ML-r²SCAN predicts that ZrZn5As (P4/mmm) has a reflectance at a wavelength of 633 nm of 54.5 %.
ML-r²SCAN gives La2Pd2SnP (P-6m2) a reflectance at a wavelength of 633 nm of 42.5 %.
ML-r²SCAN predicts that Y2Os3B5 (C2) has a reflectance at a wavelength of 633 nm of 44.5 %.
ML-r²SCAN predicts that Hg4BiIr3Pt8 (I-4m2) has a reflectance at a wavelength of 633 nm of 62.9 %.